* CdGa2Te4 [I-4], at 300 K: ML-r2SCAN+rVV10 lattice contribution to thermal conductivity in the isotopically pure limit 3.6 W m-1 K-1
* Cl<sub>13</sub>LiMo<sub>6</sub> [P-3], 300 K: ML-r2SCAN+U+rVV10 lattice contribution to thermal conductivity in the isotopically pure limit 0.81 W m-1 K-1
* Cd<sub>2</sub>Li<sub>2</sub>O<sub>3</sub> [C2/m]: ML-DFT (r2SCAN) lattice contribution to the thermal conductivity at 300 K (directional average, single isotope per element, r2SCAN + BTE) 5.2 W m-1 K-1
* CF<sub>3</sub> [Cm], 300 K: ML-DFT (r2SCAN) lattice contribution to thermal conductivity in the isotopically pure limit 1.52 W m-1 K-1
* AsFO<sub>3</sub>Rb<sub>2</sub> [Pnma], 300 K: ML-DFT (r2SCAN) lattice contribution to thermal conductivity in the isotopically pure limit 0.58 W m-1 K-1
* AgAlSe<sub>4</sub>Zn<sub>2</sub> [Cm]: ML-r2SCAN+rVV10 lattice contribution to the thermal conductivity at 300 K (directional average, single isotope per element, r2SCAN + BTE) 1.82 W m-1 K-1
* Cs<sub>3</sub>InO<sub>3</sub> [P2<sub>1</sub>/c], 300 K: ML-r2SCAN+rVV10 lattice contribution to thermal conductivity in the isotopically pure limit 0.65 W m-1 K-1
* HfO<sub>6</sub>TeZn [C222<sub>1</sub>], 300 K: ML-DFT (r2SCAN) lattice contribution to thermal conductivity in the isotopically pure limit 4.2 W m-1 K-1
* Cu₃GdBO₃ [R32, no. 155]: ML-DFT (r2SCAN) lattice contribution to the thermal conductivity at 300 K (directional average, single isotope per element, r2SCAN + BTE) 1.99 W m-1 K-1
* Ra3CaB4H4N8 [Pca21], temperature: 300: ML-DFT (r2SCAN) lattice contribution to the thermal conductivity at 300 K (directional average, single isotope per element, r2SCAN + BTE) 1.10 W m-1 K-1
* GaAlS3 [Cc]: ML-r2SCAN+rVV10 lattice contribution to the thermal conductivity at 300 K (directional average, single isotope per element, r2SCAN + BTE) 8.9 W m-1 K-1
* MgS<sub>3</sub>Sr<sub>2</sub> [P6<sub>3</sub>mc]: ML-DFT (r2SCAN) lattice contribution to the thermal conductivity at 300 K (directional average, single isotope per element, r2SCAN + BTE) 3.8 W m-1 K-1